ML estimates for known or invented materials (not calculations).

ML-r2SCAN run on NiV on amorphous Al2O3 with 2 O/nm² between them (remark: a learned potential made the glass; this method failed a lab check) finished: Φ_m,eff = 4.30 eV